Machine-learning estimates.

1. KH(110)/InP(100), lattice match 2: ML-r²SCAN+rVV10 (remark: this method failed a lab check) separation work 1.07 J/m²
2. P4/mmm NbRu(101) on Fd-3m C(110): ML-r²SCAN+rVV10 (remark: this method failed a lab check) separation work 5.21 J/m²
3. I4/mmm PbF4(001) on Cmc21 SrBi2Ta2O9(100): ML-r²SCAN+rVV10 (remark: this method failed a lab check) separation work 1.09 J/m²
4. MgS(100)/ScAlO3(110): ML-r²SCAN+rVV10 (remark: this method failed a lab check) separation work 1.03 J/m²
5. CdCN2(01-12)/TbN(100): ML-r²SCAN+rVV10 (remark: this method failed a lab check) separation work 0.91 J/m²
6. P2/c ZnWO4(010) on P-6m2 MoP(10-11): ML-r²SCAN+rVV10 (remark: this method failed a lab check) separation work 1.32 J/m²
7. I4/mmm In(110) on P63/mmc WS2(0001): ML-r²SCAN+rVV10 (remark: this method failed a lab check) separation work 0.36 J/m²
8. NiB(010)/hexagonal La(0001): ML-r²SCAN+rVV10 (remark: this method failed a lab check) separation work 2.98 J/m²
9. Ag(110)/Pt2Ge3(100): ML-r²SCAN+rVV10 (remark: this method failed a lab check) separation work 2.24 J/m²
10. ZrSe2(0001)/BaMg2P2(0001): ML-r²SCAN+rVV10 (remark: this method failed a lab check) separation work 0.53 J/m²
11. P-6m2 NbN(10-11) on R-3c InF3(0001): ML-r²SCAN+rVV10 (remark: this method failed a lab check) separation work 3.11 J/m²
12. TbNiSb(100)/ThO2(111): ML-r²SCAN+rVV10 (remark: this method failed a lab check) separation work 1.16 J/m²
13. Ba2Nb5O9(001)/Ti2AlC(0001): ML-r²SCAN+rVV10 (remark: this method failed a lab check) separation work 2.57 J/m²
14. Ta2C(01-11)/Te2O5(001): ML-r²SCAN+rVV10 (remark: this method failed a lab check) separation work 3.11 J/m²
15. Ba3SiO5(110)/AgInTe2(110): ML-r²SCAN+rVV10 (remark: this method failed a lab check) separation work 0.79 J/m²
16. WO3(001)/Lu2O3(110): ML-r²SCAN+rVV10 (remark: this method failed a lab check) separation work 0.87 J/m²
17. Fm-3m TaC(100) on Fm-3m PbS(100): ML-r²SCAN+rVV10 (remark: this method failed a lab check) separation work 0.93 J/m²
18. Ge4As2Te7(0001)/TiS2(0001): ML-r²SCAN+rVV10 (remark: this method failed a lab check) separation work 0.36 J/m²
19. RuAs2(101)/HfSiO4(100): ML-r²SCAN+rVV10 (remark: this method failed a lab check) separation work 0.88 J/m²
20. LaRh2(110)/VIr3(110), lattice match 2: ML-r²SCAN+rVV10 (remark: this method failed a lab check) separation work 4.92 J/m²
21. BaMoO4(001)/AlB2-type YSi2(11-20): ML-r²SCAN+rVV10 (remark: this method failed a lab check) separation work 0.83 J/m²
22. TaTe2(20-1)/SiO2(001) [I-42d]: ML-r²SCAN+rVV10 (remark: this method failed a lab check) separation work 0.61 J/m²
23. Ni3Ge(100)/Ge(111), lattice match 2: ML-r²SCAN+rVV10 (remark: this method failed a lab check) separation work 3.57 J/m²
24. GaSb(110)/Nd(0001): ML-r²SCAN+rVV10 (remark: this method failed a lab check) separation work 2.09 J/m²
25. NbAs(103)/YOF(0001): ML-r²SCAN+rVV10 (remark: this method failed a lab check) separation work 0.42 J/m²
26. TiN(100)/Ag2SeO4(111): ML-r²SCAN+rVV10 (remark: this method failed a lab check) separation work 1.96 J/m²
27. LaB6(111)/ZnTe(100): ML-r²SCAN+rVV10 (remark: this method failed a lab check) separation work 0.64 J/m²
28. Ir4Si5(001)/Pt2Si(100): ML-r²SCAN+rVV10 (remark: this method failed a lab check) separation work 3.12 J/m²
29. Bi2Te2Se(0001)/TiC(100): ML-r²SCAN+rVV10 (remark: this method failed a lab check) separation work 0.42 J/m²
30. I-4 Ni3P(101) on P63mc AlN(10-10): ML-r²SCAN+rVV10 (remark: this method failed a lab check) separation work 2.42 J/m²
31. Cu3TaSe4(110)/KrF2(112): ML-r²SCAN+rVV10 (remark: this method failed a lab check) separation work 1.23 J/m²
32. Cs2SBr6(100) [Fm-3m]/YCuO2(10-10): ML-r²SCAN+rVV10 (remark: this method failed a lab check) separation work 0.31 J/m²